According to ML-r2SCAN meta-GGA, a Pt₃Tc/a-ZrO₂ gate stack, interfacial oxygen 7 nm⁻² (remark: a learned potential made the glass) has a unrelaxed work of separation of 2.51 J/m². At the ML-r2SCAN+rVV10 level, triclinic As₃S₃Br₅O₁₀ [P1̄, #2] shows a predicted band gap of 2.94 eV. At the ML-r2SCAN+rVV10 with HSE06 band edges level, monolayer GeSe contacted by Au(100) (remark: this method failed a lab check) shows an electron barrier of 1.00 eV. According to ML-r2SCAN with HSE06 band edges, YNi on top of GaN(0001̄) (remark: this method failed a lab check) has an electron barrier of 0.46 eV. According to ML-r2SCAN meta-GGA, the (011) surface of CaAu4Ge2 [Pma2] has a work function of 4.31 eV. According to ML-r2SCAN+U and HSE06, trigonal KFe(SeO₃)₂ [P3̄m1, #164] has a static permittivity of 9.2. According to ML-r2SCAN meta-GGA, the neutral point defect V_Cu in monoclinic CuPdSe₂ [C2/m, #12] (Cu-rich limit) has a defect formation energy of 0.64 eV. At the ML-HSE06 hybrid DFT level, Gd(IO3)3 [P21/c] shows a predicted band gap of 5.00 eV.